Formula, Space group, Method, Result
Mn3V6O11, P-3m1, ML-r2SCAN+U and HSE06, high-frequency relative permittivity 5.10
trigonal KSc₄TlCu₆S₁₀, P3̄m1, ML-r²SCAN, high-frequency dielectric constant ε∞ (r2SCAN) 8.4
SeS2, C2, ML-r2SCAN and r2SCAN+rVV10, high-frequency relative permittivity 6.17
hexagonal Nd₄MnOSe₆, P6₃mc, ML-r²SCAN, high-frequency relative permittivity 7.93
GdBi11O12(SO3)6, P1, ML-r²SCAN, high-frequency dielectric constant ε∞ (r2SCAN) 5.04
tetragonal Ca₂NiO₂Cl₂, I4/mmm, ML-r2SCAN and HSE06, high-frequency relative permittivity 3.55
cubic BiYO₃ (bismuth yttrium oxide), Pm3̄m, ML-HSE06, high-frequency relative permittivity 4.87
trigonal Ba₂FeAsO₆, P3̄m1, ML-HSE06, high-frequency relative permittivity 4.15
rhombohedral Si₂Ge₂TeN₄O, R3m, ML-HSE06, high-frequency relative permittivity 4.58
trigonal FrK₂Zn₂F₇ (francium potassium zinc fluoride), P3₁12, ML-HSE06, high-frequency relative permittivity 2.19
Cu2B2O5, P-1, ML-HSE06, high-frequency relative permittivity 3.23
orthorhombic Zr₅Ta₂Nb₃Sb₅O₃₀, P222, ML-r2SCAN+U and HSE06, high-frequency relative permittivity 4.79
monoclinic RbCrP₂Se₃S₄, C2, ML-HSE06, high-frequency relative permittivity 5.10
tetragonal Tl₂CdGeTe₄, I4̄2m, ML-r²SCAN, high-frequency dielectric constant ε∞ (r2SCAN) 11.7
triclinic Na₃Hf₂ZrAu₃O₉, P1̄, ML-r²SCAN, high-frequency relative permittivity 4.81
triclinic Gd₂MgScGaO₇, P1̄, ML-r²SCAN, high-frequency relative permittivity 4.17
orthorhombic CaAlRhO₄ (calcium aluminum rhodium oxide), Pnma, ML-r²SCAN, high-frequency dielectric constant ε∞ (r2SCAN) 5.16
Na2BeB2O5, C2/c, ML-HSE06, high-frequency relative permittivity 2.34
monoclinic SiB₄O₈, Cc, "ML-HSE06, on the structure from r2SCAN", HSE06 electronic dielectric constant 2.74
monoclinic BiAsO₃, P2₁, ML-r²SCAN, high-frequency dielectric constant ε∞ (r2SCAN) 4.70
monoclinic Ca₄Ru₂O₉ (calcium ruthenium oxide), P2₁/c, ML-r²SCAN, high-frequency relative permittivity 6.02
orthorhombic CsBeHfPSe₂, Cmcm, ML-r²SCAN, high-frequency dielectric constant ε∞ (r2SCAN) 7.78
HoBi2O4I, P4/mmm, ML-HSE06, high-frequency relative permittivity 5.71
YMnSiO4(OH), P212121, ML-HSE06, high-frequency relative permittivity 3.35
triclinic Mg₂BeSn₂Sb₄As₂, P1̄, ML-HSE06, high-frequency relative permittivity 13.8
monoclinic Zr₂₄OsW₇N₄₈ (zirconium osmium tungsten nitride), Cm, ML-r²SCAN, high-frequency dielectric constant ε∞ (r2SCAN) 9.6
orthorhombic CaSb₂O(PO₄)₂, Pnma, ML-HSE06, high-frequency relative permittivity 3.20
rhombohedral AlTiV₂O₆ (aluminum titanium vanadium oxide), R3, "ML-HSE06, on the structure from r2SCAN+U", high-frequency relative permittivity 6.68
monoclinic ZnSb₂S₄, C2/m, ML-r²SCAN, high-frequency dielectric constant ε∞ (r2SCAN) 8.6
monoclinic Ca₂TiVO₆ (calcium titanium vanadium oxide), C2/m, ML-HSE06, high-frequency relative permittivity 5.26
monoclinic AlInMoO₅ (aluminum indium molybdenum oxide), Pc, ML-HSE06, high-frequency relative permittivity 5.17
Li3VSeO3, R3m, ML-r2SCAN and r2SCAN+rVV10, high-frequency relative permittivity 3.41